Formula	Theory	Remark	n-type Schottky barrier [eV]
monolayer PdSe2 on W(110)	ML-r²SCAN+rVV10 with HSE06 band edges	this method failed a lab check	1.14
single-layer ZrS3/graphite interface	ML-r²SCAN+rVV10 with HSE06 band edges	this method failed a lab check	0.16
single-layer GaTe/Os(10-10) interface	ML-r²SCAN+rVV10 with HSE06 band edges	this method failed a lab check	0.85
single-layer BiOBr/Ru(10-10) interface	ML-r²SCAN+rVV10 with HSE06 band edges	this method failed a lab check	-0.45